Predictions of a model fitted to DFT for materials that may not exist:

We ran ML-DFT-r2SCAN on largely disordered LuTi on amorphous HfO2 with 4.5 O/nm² between them (remark: a learned potential made the glass; this method failed a lab check) and found that its gate electrode EWF is 3.38 eV.
When monolayer SnS on Zr(10-10) is calculated with ML-r2SCAN+rVV10, the energy per unit area to separate the interface into unrelaxed slabs is 4.87 J m⁻².
We ran ML-DFT-r2SCAN on Cs4K6Zr5F30 (C2) (300 K) and found that its phonon thermal conductivity of the isotopically pure crystal is 0.54 W/(m·K).
When non-crystalline Al2O3-SrO (molar ratio 78.6:21.4) is calculated with an ML model of a learned potential, the density (d) is 3.14 g cm⁻³.
When ordered Hf0.5Zr0.5Rh3 (P4/mmm) is calculated with ML-DFT-HSE06, the estimated E_gap is 0.00 eV.
When RbSnBi (P2/m) is calculated with ML-DFT-r2SCAN, the incompressibility is 15.4 GPa.
When non-crystalline HfO2-ZrO2-Y2O3-Al2O3 (molar ratio 45.4:31.9:11.7:11) is calculated with ML-DFT-r2SCAN (remark: a learned potential made the glass), the static dielectric constant is 18.8.
When YCoSiN (P4/nmm) is calculated with ML-DFT-r2SCAN, the incompressibility is 173 GPa.
When 1L α-In2Se3 (tetrahedral In down)/VN(100) is calculated with ML-r2SCAN+rVV10 with HSE06 band edges (remark: this method failed a lab check), the Schottky barrier to the conduction band is 0.04 eV.
When Ba9BiV5O24 (Cm) is calculated with ML-DFT-r2SCAN, the electron band mass is 6.5 m0.
We ran ML-HSE06+SOC on Sn/In0.5Ga0.5As on Ge(110) (remark: this method failed a lab check) and found that its band offset VBM(first layer) − VBM(second layer) is 0.57 eV.
When Sn2InO6 (Pnnm) is calculated with ML-DFT-r2SCAN, the G is 62 GPa.
When neutral V_N in Ti2CuN (Cmcm) (N-rich) is calculated with ML-DFT-r2SCAN, the E_form is 4.34 eV.
We ran ML-DFT-HSE06 on In2Bi2TeMoO12 (P-31c) and found that its ion-clamped dielectric constant is 5.11.
When non-crystalline MgO-SiO2 (molar ratio 58:42) is calculated with ML-DFT-HSE06 (remark: a learned potential made the glass), the estimated gap with tail states is 5.28 eV.
We ran ML-r2SCAN+rVV10 on PdCl4 (C2/c) and found that its mh is 2.99 m0.
When VZnHg (P3m1) is calculated with ML-DFT-r2SCAN, the estimated E_gap is 0.00 eV.
When the TaGeAs(041) surface (C2/m) is calculated with ML-r2SCAN+rVV10, the workfunction is 4.74 eV.
When V_Nb in Nb2MoO8 (P1) is calculated with ML-r2SCAN with HSE06 band edges (remark: further charges may be stable), the (+/0) thermodynamic transition level above the valence band edge is 1.29 eV.
We ran ML-HSE06+SOC on the junction between Ga0.8125Al0.1875N and Zn0.625Mg0.375O on GaN(10−10) (remark: this method failed a lab check) and found that its band offset VBM(first layer) − VBM(second layer) is 0.19 eV.
We ran ML-DFT-HSE06 on YTh2GeSi4 (Amm2) and found that its E_form is -0.70 eV atom⁻¹.
When the junction between La0.5Bi0.5Sc0.75In0.25O3 and Ba0.5Sr0.5Sn0.25Ti0.75O3 on Ba0.5Pb0.5Zr0.5Ti0.5O3(001) is calculated with an ML model of a dielectric-dependent hybrid+SOC (remark: this method failed a lab check), the band offset CBM(second layer) − CBM(first layer) is -1.11 eV.
We ran ML-r2SCAN with HSE06 band edges on Si_Li in Li2Si3S (R3m) (remark: further charges may be stable) and found that its (+/0) thermodynamic transition level above the valence band edge is 1.15 eV.
We ran ML-r2SCAN+rVV10 on the USbSe4(100) surface (C2/m) and found that its ionization potential (IP) is 5.61 eV.
When the La3Ga4Si4(105) surface (Immm) is calculated with ML-r2SCAN+rVV10, the workfunction is 3.83 eV.
We ran ML-DFT-r2SCAN on the MnIr2Te6(10-1) surface (C2/m) and found that its surface formation energy is 0.39 J m⁻².
We ran ML-DFT-r2SCAN on Er8MoB12O3 (P-3m1) and found that its E_form is -1.37 eV atom⁻¹.
When Mn4Al5V2BiP (Immm) is calculated with ML-r2SCAN+rVV10, the incompressibility is 79 GPa.
When RbAl4Tl3O8 (Pnma) is calculated with ML-HSE06, on the structure from r2SCAN, the ion-clamped dielectric constant from the HSE06 hybrid functional is 3.58.
When BaPr2MnS5 (I4/mcm) is calculated with ML-DFT-r2SCAN (remark: 4f levels left out), the estimated E_gap is 1.48 eV.
When a neutral N vacancy in Cr7RuN16 (P-6m2) (N-rich) is calculated with ML-DFT-r2SCAN, the E_form is 0.67 eV.
When amorphous Al64Y36 oxide is calculated with ML-r2SCAN with HSE06's shift (remark: a learned potential made the glass; this method failed a lab check), the estimated band gap energy by the Tauc method is 5.74 eV.